Crystal; Functional; Remark; Result
Ca0.5Pb0.5SnO3/LaScO3 on BaHf0.25Ti0.75O3(001); an ML model of a dielectric-dependent hybrid + spin-orbit coupling; this method failed a lab check; ΔEv (Ca0.5Pb0.5SnO3 relative to LaScO3) 0.67 eV
BiGaO3/PbTiO3 on SrTiO3(001); an ML model of a dielectric-dependent hybrid + spin-orbit coupling; this method failed a lab check; ΔEv (BiGaO3 relative to PbTiO3) -0.23 eV
β-Al1.25In0.5Ga0.25O3/β-Al1.25In0.25Ga0.5O3 on β-Al0.25In0.25Ga1.5O3(010); an ML model of a dielectric-dependent hybrid + spin-orbit coupling; this method failed a lab check; ΔEv (β-Al1.25In0.5Ga0.25O3 relative to β-Al1.25In0.25Ga0.5O3) -0.02 eV
K0.5Na0.5NbO3/Ba0.5Pb0.5TiO3 on KSbO3(001); an ML model of a dielectric-dependent hybrid + spin-orbit coupling; this method failed a lab check; ΔEv (K0.5Na0.5NbO3 relative to Ba0.5Pb0.5TiO3) -0.79 eV
β-(In0.25Ga0.75)2O3/β-Al0.75In0.25GaO3 interface, (001) orientation, at the in-plane lattice constant of β-Ga2O3; an ML model of a dielectric-dependent hybrid + spin-orbit coupling; this method failed a lab check; ΔEv (β-In0.5Ga1.5O3 relative to β-Al0.75In0.25GaO3) 0.15 eV
β-Al1.25In0.5Ga0.25O3/β-(Al0.625Ga0.375)2O3 interface, (−201) orientation, at the in-plane lattice constant of β-Al0.5Ga1.5O3; an ML model of a dielectric-dependent hybrid + spin-orbit coupling; this method failed a lab check; ΔEv (β-Al1.25In0.5Ga0.25O3 relative to β-Al1.25Ga0.75O3) 0.47 eV
BaTiO3/Ba0.5Sr0.5Ti0.25Ge0.75O3 interface, (001) orientation, at the in-plane lattice constant of Sr0.5Pb0.5Zr0.25Ti0.75O3; an ML model of a dielectric-dependent hybrid + spin-orbit coupling; this method failed a lab check; ΔEv (BaTiO3 relative to Ba0.5Sr0.5Ti0.25Ge0.75O3) 0.12 eV
K0.5Na0.5TaO3/Ba0.5Pb0.5Zr0.5Sn0.5O3 interface, (001) orientation, at the in-plane lattice constant of SrZr0.5Sn0.5O3; an ML model of a dielectric-dependent hybrid + spin-orbit coupling; this method failed a lab check; ΔEv (K0.5Na0.5TaO3 relative to Ba0.5Pb0.5Zr0.5Sn0.5O3) -0.30 eV
KTa0.25Sb0.75O3/KTaO3 interface, (001) orientation, at the in-plane lattice constant of BaTiO3; an ML model of a dielectric-dependent hybrid + spin-orbit coupling; this method failed a lab check; ΔEv (KTa0.25Sb0.75O3 relative to KTaO3) -0.27 eV
β-Al0.75In0.5Ga0.75O3/β-Ga2O3 interface, (001) orientation, at the in-plane lattice constant of β-Al0.75Ga1.25O3; an ML model of a dielectric-dependent hybrid + spin-orbit coupling; this method failed a lab check; ΔEv (β-Al0.75In0.5Ga0.75O3 relative to β-Ga2O3) 0.19 eV
PbHfO3/SrSnO3 interface, (001) orientation, at the in-plane lattice constant of SrSnO3; an ML model of a dielectric-dependent hybrid + spin-orbit coupling; this method failed a lab check; ΔEv (PbHfO3 relative to SrSnO3) 1.46 eV
AgSbO3/K0.5Ag0.5TaO3 interface, (001) orientation, at the in-plane lattice constant of BaTiO3; an ML model of a dielectric-dependent hybrid + spin-orbit coupling; this method failed a lab check; ΔEv (AgSbO3 relative to K0.5Ag0.5TaO3) 0.45 eV
β-Al1.25In0.5Ga0.25O3/β-Ga2O3 on β-Al0.5In0.25Ga1.25O3(−201); an ML model of a dielectric-dependent hybrid + spin-orbit coupling; this method failed a lab check; ΔEv (β-Al1.25In0.5Ga0.25O3 relative to β-Ga2O3) 0.07 eV
β-(In0.25Ga0.75)2O3/β-(Al0.75Ga0.25)2O3 interface, (−201) orientation, at the in-plane lattice constant of β-Al0.5In0.25Ga1.25O3; an ML model of a dielectric-dependent hybrid + spin-orbit coupling; this method failed a lab check; ΔEv (β-In0.5Ga1.5O3 relative to β-Al1.5Ga0.5O3) 0.64 eV
Sr0.5Ca0.5Zr0.5Ti0.5O3/AgTaO3 on SrHfO3(001); an ML model of a dielectric-dependent hybrid + spin-orbit coupling; this method failed a lab check; ΔEv (Sr0.5Ca0.5Zr0.5Ti0.5O3 relative to AgTaO3) -0.72 eV
Y0.5Bi0.5GaO3/Ba0.5Pb0.5Sn0.25Ti0.75O3 interface, (001) orientation, at the in-plane lattice constant of LaScO3; an ML model of a dielectric-dependent hybrid + spin-orbit coupling; this method failed a lab check; ΔEv (Y0.5Bi0.5GaO3 relative to Ba0.5Pb0.5Sn0.25Ti0.75O3) 0.30 eV
NaSbO3/Ba0.5Sr0.5TiO3 interface, (001) orientation, at the in-plane lattice constant of NaTa0.75Nb0.25O3; an ML model of a dielectric-dependent hybrid + spin-orbit coupling; this method failed a lab check; ΔEv (NaSbO3 relative to Ba0.5Sr0.5TiO3) -1.24 eV
SrSnO3/La0.5Bi0.5Al0.25Sc0.75O3 on KTa0.75Nb0.25O3(001); an ML model of a dielectric-dependent hybrid + spin-orbit coupling; this method failed a lab check; ΔEv (SrSnO3 relative to La0.5Bi0.5Al0.25Sc0.75O3) -1.52 eV
PbHfO3/CaSnO3 interface, (001) orientation, at the in-plane lattice constant of BiInO3; an ML model of a dielectric-dependent hybrid + spin-orbit coupling; this method failed a lab check; ΔEv (PbHfO3 relative to CaSnO3) 1.38 eV
SrTiO3/KTa0.75Nb0.25O3 interface, (001) orientation, at the in-plane lattice constant of KNb0.5Sb0.5O3; an ML model of a dielectric-dependent hybrid + spin-orbit coupling; this method failed a lab check; ΔEv (SrTiO3 relative to KTa0.75Nb0.25O3) 0.36 eV
PbTiO3/LaGa0.5Sc0.5O3 interface, (001) orientation, at the in-plane lattice constant of SrSnO3; an ML model of a dielectric-dependent hybrid + spin-orbit coupling; this method failed a lab check; ΔEv (PbTiO3 relative to LaGa0.5Sc0.5O3) 1.13 eV
PbZr0.5Ti0.5O3/PbTiO3 interface, (001) orientation, at the in-plane lattice constant of SrTiO3; an ML model of a dielectric-dependent hybrid + spin-orbit coupling; this method failed a lab check; ΔEv (PbZr0.5Ti0.5O3 relative to PbTiO3) -0.10 eV
NaNbO3/AgTaO3 on KTaO3(001); an ML model of a dielectric-dependent hybrid + spin-orbit coupling; this method failed a lab check; ΔEv (NaNbO3 relative to AgTaO3) -0.42 eV
BaTi0.5Ge0.5O3/NaSbO3 interface, (001) orientation, at the in-plane lattice constant of Sr0.5Pb0.5SnO3; an ML model of a dielectric-dependent hybrid + spin-orbit coupling; this method failed a lab check; ΔEv (BaTi0.5Ge0.5O3 relative to NaSbO3) 0.65 eV